formula, space group, functional, result
YSnSbO6, P-31c, ML-r²SCAN, hole density-of-states effective mass 14.9 mₑ
CaMnS2, Pmn21, ML-r²SCAN, predicted minimum direct energy gap 2.16 eV